Machine-learning estimates, not calculations

Within surrogate HSE06, a nearest-neighbor pair of a copper interstitial and a Si_Ga substitution in β-Ga2O3 in C2/m (remark: shallow levels aren't counted) is found to have a charge transition level (+2/0) below the conduction band minimum of 0.48 eV.
The Fe_i defect in the first coordination shell of As substituting for Ga in zinc-blende GaAs was studied in ML-predicted HSE06 (remark: shallow levels aren't counted), where its transition level below conduction band (+1/0) equals 0.64 eV.